In place of calculations or measurements, all entries below give a machine-learned model's estimate of what the named method would yield. Some random noise has been added.

If you need the binding energy (positive if they attract) (between neutral defects) for interstitial Ag next to interstitial Co in diamond cubic Si (Fd-3m), ML-estimated HSE06 hybrid DFT gives about 0.6 eV.
The ML-estimated HSE06 hybrid DFT number for the pairing energy (neutral defects, > 0 is attractive) of a pair made of substitutional P on the O site and substitutional N on the O site in B4 ZnO is 0.5 eV.
Evaluating the relaxed work of adhesion for SnO2(110) coated with Ag(001), with O impurities at 1.3e15 cm⁻² at the boundary (remark: this method failed a lab check: a work of adhesion's change between two substrates) with ML-estimated r2SCAN+rVV10 gives 1.59 J m-2.
The ML-estimated HSE06 hybrid DFT interstitial-to-cluster binding energy for the Pd interstitial trapped by a cluster of one P substituted next to a vacancy in germanium (remark: all defects neutral) is 3.4 eV.
Entry for a single BiIn3V defect in diamond cubic Si (Fd-3m): ML-estimated HSE06 hybrid DFT total association energy (energy released when the vacancy and all dopants come together, all species neutral) = about 6.7 eV.
